Values estimated by a neural network for materials that may not exist (not simulated directly).

Within ML-r2SCAN+rVV10, Rb3PaSn2Te6 [C2/m] is found to have an electron density-of-states effective mass of 23.5 mₑ.
Within ML-r2SCAN, Mg5Si3Ge [P63/mcm] is found to have a highest plasma frequency ω_p in any direction of 5.70 eV.
TiMnRhCu [F-43m] was studied in ML-r2SCAN, where its N(E_F) including spin-orbit coupling equals 0.532 per eV per atom.
ScTiSe4 [P2/m] was studied in ML-r2SCANh, where its atomic volume equals 23.6 Å^3/atom.
Ba4Zn2CoMo3F23 [C2/c] was studied in ML-r2SCAN+U, where its linear pressure coefficient of E_g equals -2 meV/GPa.
Within ML-r2SCAN + SOC, Pa2N3H [C2/m] is found to have a spin-splitting parameter α of the conduction band of 0.0000 eV Å.
Within ML-r2SCAN shifted to the HSE06 gap, K3VO2(SO4)2 [C2] is found to have an optical birefringence at 589 nm of 0.060.
Ba13In2 [P-1] was studied in ML-r2SCAN, where its C33 equals 21 GPa.
Within ML-r2SCAN, In2SnO5 [Pnma] is found to have a m_e* along c of 0.209 mₑ.
amorphous Cu75Si25 oxide was studied in ML-r2SCAN+rVV10 (remark: a learned potential made the glass), where its average bond length equals 1.956 Å.
Within ML-r2SCAN, dicobalt germanide (Co2Ge) [P-1] is found to have an Im ε_inter at ħω = 1.5 eV of 28.1.
Within ML-r2SCAN, YIrSn2 [Cmcm] is found to have a root-mean-square Fermi velocity of 5.65 ×10⁵ m/s.
Within ML-r2SCAN+rVV10, a La2O2S (0001)/La2O2Se (0001) junction, fit 2 is found to have a d_min (film–substrate) of 2.42 Å.
Within ML-r2SCAN+U+rVV10 shifted to the HSE06 gap, SnGeO2 [P-1] is found to have a direct optical absorption coefficient α at λ = 589 nm of 1.8 per μm.
Zr5Au13Ge2 [Immm] was studied in ML-r2SCAN, where its elastic modulus equals 99 GPa.
Sn2S7 [P-1] was studied in ML-r2SCAN+rVV10, where its energy separation ΔE to the next valence band equals 0.205 eV.
Gd3Mn9Zn8Co4O36 [Im-3] (at 300 K) was studied in ML-r2SCAN+U, where its median group speed of heat-conducting phonon modes equals 3.37 km/s.
Within ML-r2SCAN+rVV10 and r2SCAN, Y4BiPS9 [Pmmm] is found to have a stabilisation energy of the hole polaron of 74 meV.
Mg2InSnPt3 [P4/mmm] was studied in ML-r2SCAN, where its transverse wave speed c_T equals 1.81 km/s.
Within ML-r2SCAN, Sr2Pd2Au [Immm] is found to have a lowest plasmon energy of 7.4 eV.
Within ML-r2SCAN, Y2ScAl3 [P4/mmm] is found to have a lateral contraction ratio ν of 0.253.
Within ML-r2SCAN, RbCuGaF6 [C2] is found to have a predicted direct gap E_g,dir with spin-orbit coupling included of 1.80 eV.
Within ML-r2SCAN, Pd6Co [Fddd] is found to have a minimum unscreened plasma energy over polarizations of 5.07 eV.
Within ML-r2SCAN, Ta4AlC2Se [P-6m2] is found to have an intensity reflection coefficient at 650 nm of 55.8 %.